# Predictions of a model fitted to DFT for materials that may not exist (not calculations)

Q: What does ML-r²SCAN give for a-Ga2O3–B2O3–SiO2 (51.8 mol% Ga2O3, 23.7 mol% B2O3, 24.6 mol% SiO2) (remark: a learned potential made the glass)?
A: The static dielectric constant is 8.

Q: What does ML-r²SCAN give for amorphous Si51S49 (remark: a learned potential made the glass)?
A: The static dielectric constant is 7.0.

Task: estimate the ML-r²SCAN result for amorphous Sn77Al11Zn7Ga5 oxide (remark: a learned potential made the glass).
Answer: static dielectric constant 14

Task: estimate the ML-r²SCAN result for amorphous Ti18Si18Te29Se35 (remark: a learned potential made the glass).
Answer: static dielectric constant 12

Task: estimate the ML-r²SCAN result for a-Ag16W12Sb18Se54 (at.%) (remark: a learned potential made the glass).
Answer: static dielectric constant 21

Task: estimate the ML-r²SCAN result for a-TiO2–Nb2O5–PbO (78.9 mol% TiO2, 8.1 mol% Nb2O5, 13 mol% PbO) (remark: a learned potential made the glass).
Answer: static dielectric constant 31

Task: estimate the ML-r²SCAN result for amorphous S69Ba28Ca3 oxynitride with 59% N (remark: a learned potential made the glass).
Answer: static dielectric constant 10

Q: What does ML-r²SCAN give for amorphous Hf57Al23Si20 oxide (remark: a learned potential made the glass)?
A: The static dielectric constant is 13.

Q: What does ML-r²SCAN give for a-Se70Si30 (remark: a learned potential made the glass)?
A: The static dielectric constant is 5.7.

Q: What does ML-r²SCAN give for a-Al2O3–Ta2O5 (81 mol% Al2O3, 19 mol% Ta2O5) (remark: a learned potential made the glass)?
A: The static dielectric constant is 10.

Q: What does ML-r²SCAN give for a-HfO2-TeO2-ZrO2 (molar ratio 78:15:7) (remark: a learned potential made the glass)?
A: The static dielectric constant is 19.

Q: What does ML-r²SCAN give for a-Y22Si32C46 (at.%, ρ = 2.308 g/cm³) (remark: a learned potential made the glass)?
A: The static dielectric constant is 15.

Q: What does ML-r²SCAN give for a-SnO2–WO3–GeO2 (71 mol% SnO2, 19 mol% WO3, 10 mol% GeO2) (remark: a learned potential made the glass)?
A: The static dielectric constant is 14.

Task: estimate the ML-r²SCAN result for a-Ga2O3–ZnO–SiO2 (25.8 mol% Ga2O3, 47.8 mol% ZnO, 26.4 mol% SiO2) (remark: a learned potential made the glass).
Answer: static dielectric constant 10

Q: What does ML-r²SCAN give for a-SiO2–SnO2–Ga2O3 (79.6 mol% SiO2, 15.7 mol% SnO2, 4.7 mol% Ga2O3) (remark: a learned potential made the glass)?
A: The static dielectric constant is 5.1.

Task: estimate the ML-r²SCAN result for amorphous Si59Ti41 oxide (remark: a learned potential made the glass).
Answer: static dielectric constant 8

Task: estimate the ML-r²SCAN result for a-Al0.43Sr0.31Zr0.17B0.09O1.06N0.25 (remark: a learned potential made the glass).
Answer: static dielectric constant 12

Task: estimate the ML-r²SCAN result for a-Nb2O5–WO3–SiO2 (50.4 mol% Nb2O5, 25.6 mol% WO3, 24.1 mol% SiO2) (remark: a learned potential made the glass).
Answer: static dielectric constant 15

Task: estimate the ML-r²SCAN result for a-ZrO2–La2O3–Al2O3 (69.3 mol% ZrO2, 20.9 mol% La2O3, 9.8 mol% Al2O3) (remark: a learned potential made the glass).
Answer: static dielectric constant 22

Q: What does ML-r²SCAN give for a-B2O3-Y2O3 (molar ratio 86:14) (remark: a learned potential made the glass)?
A: The static dielectric constant is 5.8.

Task: estimate the ML-r²SCAN result for amorphous Hf54Zr33Bi13 oxide (remark: a learned potential made the glass).
Answer: static dielectric constant 22

Q: What does ML-r²SCAN give for a-As59N9H32 (at.%, ρ = 2.027 g/cm³) (remark: a learned potential made the glass)?
A: The static dielectric constant is 13.

Q: What does ML-r²SCAN give for a-SiO2–MgO–Y2O3 (68 mol% SiO2, 30.5 mol% MgO, 1.5 mol% Y2O3) (remark: a learned potential made the glass)?
A: The static dielectric constant is 5.9.

Task: estimate the ML-r²SCAN result for a-ZrO2–La2O3–Al2O3–HfO2 (50.7 mol% ZrO2, 26 mol% La2O3, 11 mol% Al2O3, 12.3 mol% HfO2) (remark: a learned potential made the glass).
Answer: static dielectric constant 22

Task: estimate the ML-r²SCAN result for a-Bi0.93Mg0.07O0.59N0.59 (remark: a learned potential made the glass).
Answer: static dielectric constant 27

Q: What does ML-r²SCAN give for a-Al0.51Y0.49O1.13N0.25 (remark: a learned potential made the glass)?
A: The static dielectric constant is 14.

Q: What does ML-r²SCAN give for a-Si34As27Se39 (at.%) (remark: a learned potential made the glass)?
A: The static dielectric constant is 8.

Q: What does ML-r²SCAN give for a-La2O3–Al2O3–TiO2 (38.4 mol% La2O3, 21.6 mol% Al2O3, 40 mol% TiO2) (remark: a learned potential made the glass)?
A: The static dielectric constant is 20.

Task: estimate the ML-r²SCAN result for a-Y0.7Si0.21Mg0.09O1.1N0.31 (remark: a learned potential made the glass).
Answer: static dielectric constant 17

Q: What does ML-r²SCAN give for a-SnO2–ZnO–GeO2 (36 mol% SnO2, 34 mol% ZnO, 30 mol% GeO2) (remark: a learned potential made the glass)?
A: The static dielectric constant is 12.

Q: What does ML-r²SCAN give for a-HfO2–Ta2O5–Nb2O5–ZrO2 (57.7 mol% HfO2, 12.3 mol% Ta2O5, 10.4 mol% Nb2O5, 19.6 mol% ZrO2) (remark: a learned potential made the glass)?
A: The static dielectric constant is 20.

Q: What does ML-r²SCAN give for a-ZnO–MgO–WO3–In2O3 (63.6 mol% ZnO, 18.5 mol% MgO, 15.4 mol% WO3, 2.6 mol% In2O3) (remark: a learned potential made the glass)?
A: The static dielectric constant is 14.